# Values estimated by a neural network for real and hypothetical materials (not simulated directly)

According to ML-r2SCAN meta-GGA, the (1 1 -2) surface of Ta2PaB3O12 (C2/c) has a specific surface energy of 0.71 J/m².
According to ML-r2SCAN meta-GGA, the (1 3 1) surface of Ti2Zr5Mg2C3N6 (C2/m) has a specific surface energy of 1.41 J/m².
According to ML-r2SCAN meta-GGA, the (1 2 0) surface of AlPdY (Pbcm) has a specific surface energy of 1.40 J/m².
At the ML-r²SCAN+rVV10 level, the (1 0 0) surface of Na2SiTeSe2 (Cmc21) shows a specific surface energy of 0.26 J/m².
At the ML-r²SCAN+D4 level, the (11-20) surface of Co5Li14B10C10 (P3m1) shows a specific surface energy of 1.87 J/m².
According to ML-r2SCAN meta-GGA, the (1 3 0) surface of Ga3CuSc2 (Fmmm) has a specific surface energy of 1.34 J/m².
At the ML-r2SCAN meta-GGA level, the (131) surface of Y6BSe3S2 (C2/m) shows a specific surface energy of 0.73 J/m².
At the ML-r2SCAN meta-GGA level, the (3 1 0) surface of V2KAsO8 (C2/m) shows a specific surface energy of 0.39 J/m².